Approximate values from a learned model for real and hypothetical materials.

[ML-r2SCAN+rVV10] antifluorite-structured Li₂O (110) with a CoAl (110) overlayer (remark: this method failed a lab check): work of separation = 1.28 J/m²
[ML-r²SCAN] AlBC₂Mg in #162: formation energy = -0.13 eV per atom
[ML-RPBE] Fe-Ir-Ga compound FeIr₂Ga₅ in #118, (001) facet: adsorption energy of N by RPBE = 0.52 eV
[ML-r²SCAN] Ti2Ni2InSb in I-42d, temperature: 300: mean lattice thermal conductivity with one isotope of each element at 300 K by the Boltzmann equation in r2SCAN = 12.9 W/(m K)